crystalline Pd3Mo/amorphous ZrO2 stack by ML-r²SCAN (remark: a learned potential made the glass) => work of separation with slabs frozen at the interface geometry 2.03 J/m^2
ZrGe2O6 [Pbcn] by ML-r²SCAN, quasi-harmonic to first order => mean linear thermal expansion coefficient at 300 K from r2SCAN 5.1 ppm/K
Co2OsPt15 [C2/m] by ML-r²SCAN => bulk modulus K 262 GPa
Cu3TeS3Cl [R3m] by ML-r²SCAN => formation enthalpy -0.31 eV/atom
amorphous Si0.54Al0.32Ta0.14OxNy (N/(N+O) = 0.16) by an ML model of a learned potential => density (d) 3.37 g/cc
Sr2CaMg3As4O16 [P-1] by ML-HSE06, on the structure from r²SCAN+U => high-frequency dielectric constant 2.88
CaMg3(CO3)4 [R32], O self-interstitial (O_i), in the growth limit that most favours this defect by ML-r²SCAN with HSE06 band edges (remark: further charges may be stable) => formation energy for EF in the middle of the band gap 2.19 eV
PdSiSe3 [C2/m], interstitial S atom (S_i) by an ML model of the study of a defect (r²SCAN+rVV10, against HSE06's band edges) (remark: further charges may be stable) => formation energy of the defect with the Fermi level at mid-gap, under growth conditions that favour it 2.03 eV